crystal & space group & method & remark & result \\
\hline
CaScInTe$_{3}$ & Cmcm & ML-r2SCAN+rVV10 & - & m$_{e}$* 0.67 m0 \\
V dissolved in Pt at 600 K & - & ML-r2SCAN & - & grain boundary segregation free energy 0.00 eV \\
Sr$_{2}$LaPd$_{9}$ & P6$_{3}$/mmc & ML-r2SCAN+rVV10 & - & K$_{0}$ 115 GPa \\
BiNaSe & P4/nmm & ML-r2SCAN+rVV10 & - & ΔH$_{f}$ -0.69 eV atom⁻¹ \\
BaSr$_{2}$In$_{6}$Co$_{18}$Mo$_{6}$Ir$_{3}$ & P$\bar{3}$m1 & ML-r2SCAN & - & rigidity modulus 43.9 GPa \\
amorphous Ga15Si85 & - & ML-r2SCAN+rVV10 & a learned potential made the glass & formation energy per atom (E$_{form}$) 0.19 eV atom⁻¹ \\
K0.5Ag0.5TaO3/SrSnO3 on Ba0.5Ca0.5SnO3(001) & - & an ML model of a dielectric-dependent hybrid+SOC & this method failed a lab check & valence-band edge of the first layer above that of the second layer 0.73 eV \\
Rb$_{2}$MgPu$_{3}$O$_{12}$ & R$\bar{3}$m & ML-r2SCAN & - & K$_{0}$ 55 GPa \\